mercury beryllium iodide HgBe5I12 (space group P1, no. 1) by ML-r2SCANh → magnetic moment per atom 0.00 μ_B/atom
intermetallic YMgMn2Ni2 (space group Imm2, no. 44) by ML-r2SCAN meta-GGA → magnetic moment per atom 0.00 μ_B/atom